Formula & Symmetry & System & Method & Remark & Result \\
\hline
monolayer MoSi2N4 on HfSiS & - & - & ML-r2SCAN+rVV10 with HSE06 band edges & this method failed a lab check & Schottky barrier height for electrons 1.18 eV \\
orthorhombic ZnIn$_4$P$_4$Te & #44 & - & ML-r2SCAN meta-GGA & - & high-frequency dielectric constant ε$_∞$ (r2SCAN) 9.8 \\
BaF2 & Fm-3m & Na on Ba's site & ML-HSE06 hybrid DFT & further charges may be stable & charge-state transition level (-/0) referenced to the VBM 1.43 eV \\
hexagonal Mg$_6$MnV$_2$Si$_3$ & #187 & - & ML-r2SCAN meta-GGA & - & plasma energy 2.39 eV \\
Sr2CoAg2P2Rh & P4/nmm & - & ML-r2SCAN meta-GGA & without LO-TO splitting & highest phonon wavenumber at q = 0 (without LO–TO splitting) 335 cm-1 \\
Na(100)/SiO$_2$(001) [I-42d] junction & - & - & ML-r2SCAN+rVV10 & this method failed a lab check & work of separation per unit area 2.04 J/m^2 \\
amorphous SiO$_2$–HfO$_2$ dielectric stack incorporating a layer of P–W–O with cation fractions of 50% P and 50% W & - & - & ML-r2SCAN meta-GGA & a learned potential made the glass; this method failed a lab check; the HfO2 is largely crystalline & ΔV$_T$ -0.353 V \\
HfRh/Si(110) interface, with Sc segregated at the interface & - & - & ML-r2SCAN meta-GGA & - & energy per unit interface area -0.25 J/m^2 \\
VZr on amorphous Al2O3 & - & - & ML-r2SCAN meta-GGA & a learned potential made the glass & unrelaxed W$_{sep}$ 3.62 J/m^2 \\
NaMoRe2O6 & P63/mcm & - & ML-r2SCAN meta-GGA & - & incompressibility 114 GPa \\
Os(0001)/VSi-ended A15-type V$_3$Si(001) interface & - & - & ML-r2SCAN+rVV10 & this method failed a lab check & interface separation energy 5.30 J/m^2 \\
W(110)/ML SnS junction & - & - & ML-r2SCAN+rVV10 & - & unrelaxed work of adhesion 3.77 J/m^2 \\
rhombohedral RhCu (12-32) surface & #166 & - & ML-r2SCAN meta-GGA & - & F adsorption energy (r2SCAN) -0.36 eV \\
amorphous SiO$_2$–HfO$_2$ dielectric stack incorporating a layer of Sr–Mg–O with cation fractions of 50% Sr and 50% Mg & - & - & ML-r2SCAN meta-GGA & a learned potential made the glass; this method failed a lab check; the HfO2 is largely crystalline & ΔV$_T$ -0.830 V \\
triclinic BaMg$_3$Ta$_2$Au$_2$O$_{12}$ & #1 & - & ML-r2SCAN meta-GGA & - & m$_h$* 3.8 m_e \\
Ge/In$_{0.3125}$Ga$_{0.6875}$P interface grown on AlP(001) & - & - & ML-HSE06 with spin–orbit coupling & this method failed a lab check & conduction band offset (In$_{0.3125}$Ga$_{0.6875}$P relative to Ge) 0.17 eV \\